1. W2Ra3O9 (space group C2/c), O vacancy defect (Vac_O), growth conditions giving the lowest defect formation energy: ML-r²SCAN with HSE06 band edges (remark: further charges may be stable) energy of defect formation with the Fermi level at the gap centre -0.97 eV
2. GdNaTe2 (space group R-3m), antisite Na on the Te sublattice (Na_Te), growth conditions giving the lowest defect formation energy: ML-r²SCAN with HSE06 band edges (remark: further charges may be stable) energy of defect formation with the Fermi level at the gap centre 1.07 eV
3. RbVO9Cr2 (space group P2_12_12_1), C substitutional on O (C_O), growth conditions giving the lowest defect formation energy: ML-r²SCAN with HSE06 band edges (remark: further charges may be stable) energy of defect formation with the Fermi level at the gap centre 4.13 eV
4. VAg3S4 (space group C2/c), antisite Ag on the vanadium sublattice (Ag_V), growth conditions giving the lowest defect formation energy: ML-r²SCAN+rVV10 with HSE06 band edges (remark: further charges may be stable) energy of defect formation with the Fermi level at the gap centre 2.05 eV